Compound  Space group  Functional  Remark  Minimum lattice thermal conductivity [W/(m K)]
Mg7In5  C2/m  ML-r²SCAN  probably metallic, and in good metals electrons carry most of the heat  0.496
Ti2Se  No. 12  ML-r²SCAN  probably metallic, and in good metals electrons carry most of the heat  0.95
La6ScSn3N2  No. 65  ML-r²SCAN  probably metallic, and in good metals electrons carry most of the heat  0.541
Gd2Pd2In  No. 127  ML-r²SCAN  probably metallic, and in good metals electrons carry most of the heat  0.530
CaCdIrSi2  No. 119  ML-r²SCAN  probably metallic, and in good metals electrons carry most of the heat  0.804
CaZn3O4  Cm  ML-r²SCAN  -  1.02
LaRhIn3Ge  No. 51  ML-r²SCAN  probably metallic, and in good metals electrons carry most of the heat  0.589
ScRuPdAl  P4/mmm  ML-r²SCAN  probably metallic, and in good metals electrons carry most of the heat  1.15
Ti2FeIrPt2Al2  P-4m2  ML-r²SCAN  probably metallic, and in good metals electrons carry most of the heat  0.94
ZnGa6Fe2Pt  Pm  ML-r²SCAN  probably metallic, and in good metals electrons carry most of the heat  0.84
MgInSiN3  No. 11  ML-r²SCAN  -  1.72
TiVIr  No. 74  ML-r²SCAN  probably metallic, and in good metals electrons carry most of the heat  1.08